Within ML-r2SCAN with HSE06 band edges, LaTe on 4H-SiC(0001) (remark: this method failed a lab check) is found to have a ΦBn of 0.88 eV.
The gallium–palladium anti-site defect pair in FeSi-type PdGa (charge: 0) was studied in ML-DFT-r2SCAN, where its defect formation energy E_form of a closely spaced antisite pair equals 1.94 eV.
amorphous Zr93Si7 oxide was studied in ML-r2SCAN with HSE06's shift (remark: a learned potential made the glass; this method failed a lab check), where its estimated Tauc optical gap equals 5.11 eV.
Cs₆BaCl₈ (space group No. 225) was studied in ML-r2SCAN+rVV10, where its me* equals 0.47 m_e.
The (0001) surface plane of Ti₄CNS₂ (space group No. 164) was studied in ML-DFT-r2SCAN, where its WF equals 5.33 eV.
Within ML-HSE06+SOC, the interface of Si₀.₄₆₈₇₅Ge₀.₅Sn₀.₀₃₁₂₅ with In₀.₀₆₂₅Al₀.₆₂₅Ga₀.₃₁₂₅As grown on GaAs(110) (remark: this method failed a lab check) is found to have a valence band offset (Si₀.₄₆₈₇₅Ge₀.₅Sn₀.₀₃₁₂₅ relative to In₀.₀₆₂₅Al₀.₆₂₅Ga₀.₃₁₂₅As) of 0.62 eV.
amorphous Si₂₄.₂Li₈.₁P₄.₄O₆₃.₄ was studied in ML-r2SCAN with HSE06's shift (remark: a learned potential made the glass; this method failed a lab check), where its estimated Tauc optical gap equals 7.30 eV.
Within ML-DFT-r2SCAN, AmNiH₆ (space group No. 166) is found to have an estimated VBM–CBM gap of 0.00 eV.
Within ML-DFT-r2SCAN, Mo alloyed with Ba (T = 550 K) is found to have a grain boundary segregation free energy of -2.55 eV.
Sb2Te3 (space group P21/c) was studied in ML-r2SCAN+rVV10, where its shear modulus μ equals 12.8 GPa.
The (0001) surface plane of Li₃YAs₂ (space group No. 164) (from the bulk band edges) was studied in ML-DFT-HSE06, where its IP equals 2.97 eV.
amorphous Y₁₈.₉Ba₁₄.₆B₉.₄O₅₇.₁ was studied in ML-DFT-r2SCAN (remark: a learned potential made the glass), where its static relative permittivity εr equals 14.7.
Within ML-r2SCAN+D3, amorphous arsenic-tellurium-selenium (9 at.% As, 32 at.% Te and 59 at.% Se) (remark: a learned potential made the glass) is found to have an energy of formation (E_form) of 0.08 eV atom⁻¹.
Within ML-DFT-r2SCAN, amorphous TaSi₃ (2.253 g/cm3) (remark: a learned potential made the glass) is found to have a static relative permittivity εr of 18.4.
Within ML-DFT-HSE06, BaCaTi₂O₆ (space group No. 38) is found to have an estimated VBM–CBM gap of 3.75 eV.
Within ML-DFT-r2SCAN, ScTa₃Ga₂C₂ (space group No. 115) is found to have an intrinsic resistivity at 300 K of 34.1 uOhm cm.